Rough figures, taken from calculations and perturbed at random

According to approximate HSE06, N at an interstitial site next to F on the O sublattice in monoclinic HfO2 (remark: F_O–N_i can rearrange into a lower defect) has a ε(+3/+2) − E_V of 1.64 eV.